{"formula": "film of Sm₀.₉Y₀.₁O₀.₉₁N₀.₃₉ on GaN", "xc": "ML-r²SCAN with hybrid band edges", "remark": "a learned potential made the glass; this method failed a lab check; 4f levels left out", "electron barrier [eV]": 0.6}
{"formula": "C₁₃H₁₉F₂NO₅", "sg": "P-1", "xc": "ML-r²SCAN+rVV10", "estimated band gap [eV]": 3.9}
{"formula": "sodium beryllate", "sg": "P4/nmm", "xc": "ML-DFT-r2SCAN", "hole mass [m_e]": 3}
{"formula": "amorphous Ga₃₆Ge₆Te₅₈", "xc": "ML-DFT-r2SCAN", "remark": "a learned potential made the glass", "static dielectric constant": 17}
{"formula": "MoGaAu", "sg": "P4/nmm", "case": "(001) surface plane", "xc": "ML-DFT-r2SCAN", "work function [eV]": 4.7}
{"formula": "Pt(111)/TiO₂(101) (anatase type) stack", "xc": "ML-r²SCAN+rVV10 with HSE06 band edges", "electron barrier [eV]": 0.6}
{"formula": "CuTi₄C₃", "sg": "R-3m", "case": "neutral vacancy on the C sublattice, C-rich", "xc": "ML-DFT-r2SCAN", "defect formation energy [eV]": 1.8}
{"formula": "Li6In2B6H4O13", "sg": "Cm", "case": "at 300 K", "xc": "ML-DFT-r2SCAN", "isotopically pure lattice thermal conductivity [W/(m K)]": 3}
{"formula": "K(110)/anti-anatase-structured Mo₂N(001) stack", "xc": "ML-r²SCAN+rVV10", "remark": "this method failed a lab check", "work of separation [J/m²]": 0.9}
{"formula": "GaSb/InₓGa₁₋ₓSb (x = 0.0625) interface (substrate: GaSb(001))", "xc": "ML-HSE06+SOC", "remark": "this method failed a lab check", "hole barrier from the first layer into the second [eV]": 0.0}
{"formula": "Y₂MgHfS₆", "sg": "P2₁/c", "case": "(010) surface plane", "xc": "ML-DFT-r2SCAN", "ionization potential [eV]": 6.4}
{"formula": "Na₂ScInO₄", "sg": "P2/m", "xc": "ML-DFT-r2SCAN", "mean electron mass [electron masses]": 0.4}
{"formula": "Ca₂Pd₆Bi", "sg": "C2/m", "case": "vacancy-mediated Pd self-diffusion, path: the easiest", "xc": "ML-r²SCAN on a learned potential's paths", "migration barrier [eV]": 0.7}
{"formula": "Al₄SiGeS₁₀", "sg": "P-1", "xc": "ML-r²SCAN+rVV10", "hole mass [m_e]": 2.1}
{"formula": "titanium", "sg": "P6₃/mmc", "case": "Ru in dilute solid solution", "xc": "ML-DFT-r2SCAN", "heat of solution from its element [eV]": -0.2}
{"formula": "Ba2NiWO6", "sg": "P21/m", "xc": "ML-r²SCAN+U and HSE06", "static permittivity": 21}